compound; functional; remark; interfacial work of separation [J/m²]
Sr3SiO (100) (Pnma) with an IrF3 (10-14) (R-3c) overlayer; ML-r2SCAN+rVV10; this method failed a lab check; 3.60
Fm-3m TiC(100) on P42/mnm Ti2N(110); ML-r2SCAN+rVV10; this method failed a lab check; 3.64
Pnma Tl2BeF4(001) on Pnma LaGaO3(110); ML-r2SCAN+rVV10; this method failed a lab check; 0.92
Bi2O2Te (103) (I4/mmm) with a Cu3Sn (100) (Pmmn) overlayer; ML-r2SCAN+rVV10; this method failed a lab check; 0.99
LiPb (01-12) (R-3m) with a PtGe (001) (Pnma) overlayer; ML-r2SCAN+rVV10; this method failed a lab check; 1.47
MgGeN2 (010) (Pna21) with a Sc3InN (110) (Pm-3m) overlayer; ML-r2SCAN+rVV10; this method failed a lab check; 2.49
BaO (100) (Fm-3m) with a Sr3GeO (010) (Pnma) overlayer; ML-r2SCAN+rVV10; this method failed a lab check; 0.77
PbI2 (0001) (P63mc) with a SrRuO3 (010) (Pnma) overlayer; ML-r2SCAN+rVV10; this method failed a lab check; 0.51